The numbers that follow are not calculations or measurements: all are machine-learned estimates of what the specified method would give. Some random noise has been added.

For a system consisting of the (Ag_i–Mn_i) defect complex in 2H-WS2 (P63/mmc), the ML-estimated HSE06 binding energy (positive if they attract) (between neutral defects) is 0.67 eV.
The table lists the ML-estimated HSE06 Eb (isolated defects minus complex) for neutral defects for a defect pair of nitrogen-site carbon and gallium-site titanium (CN–TiGa) in wurtzite gallium mononitride as 3.0 eV.
For La on Si's site next to Ta on Si's site in beta-Si3N4 (P63/m), the E_bind (energy cost of separating the pair) for neutral pair from neutral constituents expected from ML-estimated HSE06 is 4.27 eV.
If you need the binding energy (neutral pair from neutral constituents, energy cost of separating the pair) for a pair made of W on the B site and an interstitial Pd atom in zinc blende boron nitride, ML-estimated HSE06 gives about 1.8 eV.
Our ML-estimated HSE06 estimate of the pair binding energy for a single Si atom replacing Mo directly beside As on the Mo sublattice in monolayer MoTe$_{2}$ (remark: all defects neutral) is 0.8 eV.
ML-estimated HSE06 puts the E_b (energy cost of separating the pair) for neutral defects for the Br_O–C_i center in tetragonal SrTiO3 at 1.55 eV.
At the ML-estimated HSE06 level, the binding energy of the complex (neutral pair from neutral constituents, energy released on pairing) for C on Zr's site next to Zn on Zr's site in HfZrO4 (Pc, an ordered alloy) is 0.40 eV.
If ML-estimated HSE06 is used for the (Cl_{N}–Sc_{Ga}) defect complex in wurtzite GaN (P63mc, No. 186), the resulting pair binding energy for neutral pair from neutral constituents (positive = bound) is 1.2 eV.
We consider Cl on O's site next to P on O's site in cubic Sc2O3 (Ia-3), for which the ML-estimated HSE06 binding energy (positive if they attract) (between neutral defects) is about 2.7 eV.
In the case of a hydrogen substitutional on sulfur paired with an oxygen substitutional on sulfur in 2H-tungsten(IV) sulfide, the association energy (positive if bound) for neutral pair from neutral constituents from ML-estimated HSE06 is about 0.5 eV.
The ML-estimated HSE06 binding energy (positive if they attract) (between neutral defects) for a Ga(Al)-Ta(i) pair in 2H-AlN is 1.00 eV.
Checked the ML-estimated HSE06 pairing energy (> 0 is attractive) for neutral defects for P_O-Pt_i in magnesia and got 5.31 eV.
The ML-estimated HSE06 prediction for the complex binding energy for neutral pair from neutral constituents (positive means attraction) of Ag on Sn's site next to Bi on O's site in rutile SnO2 (P42/mnm) is 5.0 eV.
ML-estimated HSE06 puts the binding energy (positive if they attract) (between neutral defects) for the F(i)–Hf(i) complex in hexagonal lanthanum(III) oxide (P-3m1) at 4.4 eV.
If you need the binding energy of the complex (isolated defects minus complex) for neutral pair from neutral constituents for a defect pair of O-site S and Sc-site Ta (S(O)–Ta(Sc)) in cubic Sc₂O₃ (Ia3̄), ML-estimated HSE06 gives about -0.23 eV.
In the case of In_Mo-Cuᵢ in 2H-MoS₂ (No. 194), the pairing energy (isolated defects minus complex) for neutral pair from neutral constituents from ML-estimated HSE06 is about 1.2 eV.
